Calculated results with some random noise added

At the approximate HSE06 level, a pair made of a substitutional S impurity at the C site and a substitutional vanadium impurity at the Si site in 4H-carborundum (space group P6_3mc) shows an E_bind (energy cost of separating the pair) for Fermi level in the middle of the gap of 1.55 eV.
According to approximate HSE06, the Si-H pair (Si_La–H_i) in A-lanthanum sesquioxide has an E_bind (energy cost of separating the pair) for Si_La¹⁺ + H_i¹⁺ -> (Si_La–H_i)²⁺ of 1.17 eV.
According to approximate HSE06, the vacancy-H pair (V_Si–H_i) in quartz (silicon(IV) oxide) (space group P3_221) has an E_bind (energy cost of separating the pair) for V_Si¹⁻ + H_i¹⁺ -> (V_Si–H_i)⁰ of 4.16 eV.
At the approximate HSE06 level, the N-Cu pair (N_O–Cu_i) in α-aluminum(III) oxide shows an E_bind (energy cost of separating the pair) for N_O⁰ + Cu_i¹⁺ -> (N_O–Cu_i)¹⁺ of 1.62 eV.